VSn2 on AlAs(001)
functional: ML-r2SCAN with HSE06 band edges
remark: this method failed a lab check
electron injection barrier: 1.01 eV

La$_{8}$Ag$_{2}$In [No. 12]
functional: ML-r2SCAN
bare plasma frequency ω$_{pl}$: 2.27 eV

Ta$_{2}$BeIn [No. 11], (100)-oriented surface
functional: ML-r2SCAN
WF: 4.52 eV

BeNi$_{2}$O$_{3}$ [No. 62]
functional: ML-r2SCAN and r2SCAN+rVV10
static dielectric constant ε$_{0}$: 10.1

NiSc4Al6O16 [C2]
functional: ML-r2SCAN
estimated energy band gap: 2.47 eV

film of Pt$_{3}$Pb on Ge(111)
functional: ML-r2SCAN with HSE06 band edges
remark: this method failed a lab check
electron injection barrier: 0.71 eV

KCdBr$_{2}$F [No. 11], Cd$_\text{F}$ defect, in the growth that favours it most
functional: ML-r2SCAN with HSE06 band edges
remark: further charges may be stable
defect formation energy E^f for a mid-gap Fermi level: 1.03 eV

Zr$_{6}$In$_{5}$Ga [No. 71]
functional: ML-r2SCAN
estimated energy band gap: 0.00 eV

R-3 La4Ti3O12(10-14) on Pnma LaYO3(100)
functional: ML-r2SCAN+rVV10
remark: this method failed a lab check
ideal work of separation: 1.80 J/m^2

monolayer PtSe$_{2}$ contacted by Pd(110)
functional: ML-r2SCAN+rVV10 with HSE06 band edges
remark: this method failed a lab check
electron injection barrier: 1.11 eV

Cu$_{2}$HgSnSe$_{3}$S [No. 156]
functional: ML-r2SCAN
remark: without LO-TO splitting
highest Γ-point phonon frequency: 303 cm⁻¹

GdAg$_{3}$Au$_{3}$ [No. 221], (111)-oriented surface
functional: ML-r2SCAN
WF: 4.12 eV